crystal  method  remark  formation energy [eV per atom]
amorphous aluminum silicon titanium oxide (Al0.65Si0.26Ti0.09O1.675)  ML-r²SCAN+rVV10  a learned potential made the glass  -3.1
amorphous Ga12Ge4Se65S19  ML-r²SCAN+rVV10  a learned potential made the glass  -0.1
amorphous Sb-Si-Te-Se (22 at.% Si, 17 at.% Te and 11 at.% Se, balance Sb)  ML-r²SCAN+rVV10  a learned potential made the glass  0.1
amorphous Mo-Al-N (13 at.% Al and 12 at.% N, balance Mo)  ML-DFT (r2SCAN)  a learned potential made the glass  0.1
amorphous Fe oxynitride with 10% N  ML-r²SCAN+rVV10  a learned potential made the glass  -1.7
amorphous Hf46Nb39Zr15 oxide  ML-r²SCAN+rVV10  a learned potential made the glass  -3.4
amorphous Te-Se-P-Ga (32 at.% Se, 19 at.% P and 9 at.% Ga, balance Te)  ML-r²SCAN+rVV10  a learned potential made the glass  0.0
amorphous As34Si17Te49  ML-r²SCAN+rVV10  a learned potential made the glass  0.1